formula; symmetry; system; theory; remark; result
single-layer MoSe₂ in contact with NbSe₂; -; -; ML-r2SCAN+rVV10 with HSE06 band edges; this method failed a lab check; φ_Bn 1.6 eV
cubic Al₂Mn₆N; Fm-3m; -; ML-r2SCAN, quasi-harmonic to first order; -; r²SCAN orientation-averaged coefficient of linear thermal expansion at 300 K 13 ppm/°C
triclinic DyGa₄MgO₇; P1; -; ML-r2SCAN+U and HSE06; -; static dielectric constant κ 10
amorphous silicon calcium oxynitride (Si₀.₈₈Ca₀.₁₂O₁.₆₁₁N₀.₁₇₉); -; -; ML-r²SCAN; a learned potential made the glass; energy of formation -2.7 eV atom⁻¹
tetragonal BaHfO₄Rb₂; I4/mmm; -; ML-r²SCAN; -; predicted band-gap energy 3.5 eV
cubic MgSc₆Se₈; Fm-3m; -; ML-r²SCAN; -; bulk elastic modulus 77 GPa
IrNi on amorphous ZrO2 with 2 O/nm² between them; -; -; ML-r²SCAN; a learned potential made the glass; unrelaxed W_ad 2.3 J/m2
(010) orthorhombic ordered CuTe₀.₇₅S₀.₂₅ surface; Pmn2₁; -; ML-RPBE; -; adsorption energy of CO calculated with the RPBE functional -0.3 eV
monoclinic AgMn₂O₈P₂; P2₁; -; ML-r2SCAN+U; -; effective mass of electrons 1.4 m₀
Y2Cu2In; Cmmm; -; ML-r²SCAN; -; Drude plasma frequency 4.3 eV
orthorhombic nickel orthotitanate (Ni₂TiO₄); Pnma; Ni self-interstitial (Niᵢ); ML-HSE; further charges may be stable; (0/+) donor level above the valence band 3.1 eV
monoclinic Ni₅O₁₉Sr₁₀; C2/m; 300 K; ML-r²SCAN; -; lattice thermal conductivity κ_l in the absence of isotopic disorder 2.8 W m-1 K-1